Formula, Symmetry, Method, Magnetic moment per atom [μ_B/atom]
MoCr₂Pt₉, Pma2, ML-r2SCAN meta-GGA, 0.135
LiLa₂(CN₂)₂F₃, C2/c, ML-r2SCAN meta-GGA, 0.000
Nb₆C₅, P3₁12, ML-r2SCAN meta-GGA, 0.000
Li8PuS6, R-3, ML-r2SCAN meta-GGA, 0.204